About these data: all values are estimated by a machine-learned model of the named method and are neither calculated nor measured. Some random noise has been added.

As for the complex formed by the sulfur interstitial and indium at the silicon position in zinc-blende SiGe (compositionally ordered alloy), the binding energy Eb for neutral pair from neutral constituents (> 0 is attractive) with surrogate DFT-HSE06 comes out at about 0.4 eV.
In this work, the pair binding energy (energy released on pairing) for neutral pair from neutral constituents for interstitial Cl next to interstitial Fe in diamond-cubic Ge (Fd-3m) at the surrogate DFT-HSE06 level is 0.34 eV.
Within surrogate DFT-HSE06, the cumulative binding energy for the dopant-decorated vacancy ZnMgV in diamond cubic silicon (remark: all defects neutral) comes to 4.4 eV.
The surrogate DFT-HSE06 value of the complex binding energy for neutral pair from neutral constituents (energy released on pairing) for the Zr-Pt pair (Zr_{i}–Pt_{Ge}) in germanium (Ge) is 1.9 eV.
We report the surrogate DFT-HSE06 complex binding energy (isolated defects minus complex) for neutral defects for a defect pair of substitutional iron and substitutional selenium in diamond-cubic germanium as about 1.8 eV.
In the case of a vacancy decorated with four N on adjacent substitutional sites in diamond-cubic Ge (Fd-3m) (remark: all defects neutral), the total vacancy-dopant binding energy from surrogate DFT-HSE06 is about 7.3 eV.
With exchange and correlation described by surrogate DFT-HSE06, the trap binding energy (last interstitial only, all species neutral, positive if trapped) for the gold interstitial held at a vacancy decorated with four Be on adjacent substitutional sites in Ge is about 4.6 eV.
Within surrogate DFT-HSE06, the binding energy (positive if they attract) (between neutral defects) for the Au interstitial next to the F interstitial in Si-I comes to 1.0 eV.
For a single vanadium interstitial trapped by a vacancy with four B on neighbouring lattice sites in diamond cubic Si (remark: all defects neutral), we find the surrogate DFT-HSE06 stepwise interstitial binding energy to be 3.2 eV.
With the surrogate DFT-HSE06 functional, the association energy (neutral defects, isolated defects minus complex) for aluminum at an interstitial site adjacent to vanadium on the silicon site in zinc-blende Si0.5Ge0.5 (long-range-ordered alloy) works out to 2.0 eV.
For a substitutional hafnium impurity neighboring a substitutional rhenium impurity in diamond cubic silicon, surrogate DFT-HSE06 gives the binding energy (positive if they attract) (between neutral defects) as 2.02 eV.
When silicon containing interstitial gold attached to a monovacancy with four Bi substituted in its first shell is treated with surrogate DFT-HSE06, the trap binding energy (last interstitial only, all species neutral, positive if trapped) is 1.2 eV.
With surrogate DFT-HSE06, the association energy for neutral defects (isolated defects minus complex) for the germanium vacancy complexed with interstitial hafnium in zinc-blende SiGe (modeled as an ordered alloy) is 2.7 eV.
The surrogate DFT-HSE06 value of the E_b for neutral defects (positive if bound) for the Hf_{i}-Fe_{i} associate in Ge is 1.9 eV.
Checked the surrogate DFT-HSE06 E_bind (energy released on pairing) for neutral defects for Cu on Si's site next to interstitial Al in diamond cubic Si (Fd-3m) and got 3.36 eV.
For the binding energy Eb (positive means attraction) for neutral defects of the Bi–Ti complex (Bi_Ge–Ti_i) in diamond-cubic germanium (Fd-3m), surrogate DFT-HSE06 yields 0.3 eV.
Our surrogate DFT-HSE06 estimate of the total binding energy (energy released on assembling the neutral cluster from isolated neutral defects) for a dopant-vacancy complex of composition PS2V in diamond cubic Si (Fd-3m, #227) is 7.5 eV.
For the Y_Ge–Hf_Ge center in zinc-blende SiGe (ordered arrangement of the alloy atoms), surrogate DFT-HSE06 gives the pairing energy (neutral defects, positive means attraction) as about 2.1 eV.
